Estimates for ideal, clean interfaces

formula  method  remark  interface separation energy [J m-2]
Hf(10-11) on PrScO3(100)  surrogate r2SCAN+rVV10  this method failed a lab check: work of separation  2.4
I41/a HfGeO4(001) on I4/mmm Ca4Sb2O(001)  surrogate r2SCAN+rVV10  -  0.68
Amm2 BaTiO3(100) on Pm-3m SrZrO3(100)  surrogate r2SCAN+rVV10  -  3.13
Ge(111) on BaZnOS(110)  surrogate r2SCAN+rVV10  -  1.46
Pnma TiB(210) on I41md NbP(101)  surrogate r2SCAN+rVV10  -  3.57
CrB(010) on TiRe(100)  surrogate r2SCAN+rVV10  -  5.72
WSe2(0001) on Ba2MgWO6(100)  surrogate r2SCAN+rVV10  -  0.49
LaSn3(110) on Y4C5(010)  surrogate r2SCAN+rVV10  -  1.94